Approximate values from a learned model for known or invented materials:

- Ca3 Ge1 Pd2 (space group Cmmm): ML-r²SCAN estimated energy gap 0.00 eV
- Ta₀.₅Sm₀.₅O₁.₆₄Be₀.₄₁/GaN stack: ML-r2SCAN with hybrid band edges (remark: a learned potential made the glass; this method failed a lab check; 4f levels left out) conduction band offset (Ta₀.₅Sm₀.₅O₁.₆₄Be₀.₄₁ relative to GaN) 1.43 eV